Estimates for ideal, clean interfaces

Calculations on Sb (0001) deposited on C54-type TiSi2 (010) with ML-r2SCAN+rVV10 (remark: this method has passed no lab check, and failed one on pairs that react) yield a separation work of 0.96 J m⁻².
Calculations on Na2Se (111) covered by Cu2HgGeS4 (103) with ML-r2SCAN+rVV10 yield an ideal work of separation (W_sep) of 0.41 J m⁻².
Calculations on P6/mmm NdGa2(10-12) on Fm-3m YSb(100) with ML-r2SCAN+rVV10 yield an ideal work of separation (W_sep) of 1.49 J m⁻².
Calculations on C2/c Cu6Sn5(100) on Pnma P2O5(100) with ML-r2SCAN+rVV10 (remark: this method failed a lab check: work of separation) yield an ideal work of separation (W_sep) of 0.38 J m⁻².
With ML-r2SCAN+rVV10, we obtain for Fm-3m TiC(100) on P6/mmm LaGa2(0001) an ideal work of separation (W_sep) of 2.19 J m⁻².
With ML-r2SCAN+rVV10, we obtain for Sr2TiO4 (001) covered by Sr2NBr (0001) an ideal work of separation (W_sep) of 0.29 J m⁻².
With ML-r2SCAN+rVV10, we obtain for TaSi2 (10-10) covered by MnPt (001) an ideal work of separation (W_sep) of 3.74 J m⁻².
Calculations on Ca (111) deposited on InTaO4 (−111) with ML-r2SCAN+rVV10 (remark: this method failed a lab check: a work of adhesion's change between two substrates) yield a separation work of 3.03 J m⁻².
With ML-r2SCAN+rVV10, we obtain for Ca3WO6 (010) covered by Ru2Si (001) (remark: this method failed a lab check: work of separation) an ideal work of separation (W_sep) of 1.84 J m⁻².
Calculations on NdHg (111) covered by ZrB2 (10-11) with ML-r2SCAN+rVV10 yield an ideal work of separation (W_sep) of 2.49 J m⁻².
With ML-r2SCAN+rVV10, we obtain for Nb3Au (100) covered by VTc (111) an ideal work of separation (W_sep) of 5.05 J m⁻².
With ML-r2SCAN+rVV10, we obtain for Cu(001) on TiSi2(001) (C54 structure) (remark: this method has passed no lab check, and failed one on pairs that react) a separation work of 3.15 J m⁻².
Calculations on P63/mcm Ti5Si3(10-11) on P4/mmm MnPt(110) with ML-r2SCAN+rVV10 yield an ideal work of separation (W_sep) of 3.8 J m⁻².
Calculations on ZrS2 (0001) covered by NbSi2 (0001) with ML-r2SCAN+rVV10 (remark: this method failed a lab check: work of separation) yield an ideal work of separation (W_sep) of 0.88 J m⁻².
With ML-r2SCAN+rVV10, we obtain for Hf5Te4 (110) covered by B13C2 (01-12) an ideal work of separation (W_sep) of 2.08 J m⁻².
With ML-r2SCAN+rVV10, we obtain for Pm-3m SrHg(100) on F-43m CdTe(100) (remark: this method failed a lab check: work of separation) an ideal work of separation (W_sep) of 1.28 J m⁻².
With ML-r2SCAN+rVV10, we obtain for IrSi (011) covered by Pd (111) an ideal work of separation (W_sep) of 3.69 J m⁻².
Calculations on YB2 (11-20) covered by PtSi (011) with ML-r2SCAN+rVV10 yield an ideal work of separation (W_sep) of 2.98 J m⁻².
With ML-r2SCAN+rVV10, we obtain for SrF2 (110) covered by TaB (010) (remark: this method failed a lab check: work of separation) an ideal work of separation (W_sep) of 0.79 J m⁻².
Calculations on ScAl3N4 (010) [wurtzite (11-20)] covered by monoclinic MoO2 (100) with ML-r2SCAN+rVV10 (remark: this method failed a lab check: work of separation) yield an ideal work of separation (W_sep) of 2.91 J m⁻².
Calculations on BaAgP (0001) covered by PdSb2 (111) with ML-r2SCAN+rVV10 (remark: this method failed a lab check: work of separation) yield an ideal work of separation (W_sep) of 1.05 J m⁻².
Calculations on RuGe (100) covered by In (101) with ML-r2SCAN+rVV10 (remark: this method failed a lab check: work of separation) yield an ideal work of separation (W_sep) of 2.12 J m⁻².
With ML-r2SCAN+rVV10, we obtain for FeSi (110) covered by MgSe2 (110) an ideal work of separation (W_sep) of 1.82 J m⁻².
With ML-r2SCAN+rVV10, we obtain for BaBr2 (001) covered by Ti3AlN (100) (remark: this method failed a lab check: work of separation) an ideal work of separation (W_sep) of 0.74 J m⁻².